Estimated by a model fitted to DFT

Compound  System  Functional  Binding energy of the -2 complex [eV]
ferroelectric orthorhombic HfO2  rhenium atom occupying a hafnium site beside lutetium at a hafnium site  estimated HSE06  -0.06